Machine-learning estimates, not calculations

diamond, C_i defect next to substitutional Ga on the C site
functional: surrogate HSE06
energy lowering upon pairing, Ga_C(0) + C_i(+1) → Ga_C–C_i(+1): 3.52 eV

m-HfO2, interstitial Cu next to interstitial Na
functional: ML-estimated HSE06
remark: shallow levels aren't counted
-1/-2 ionization level above the VBM: 5.67 eV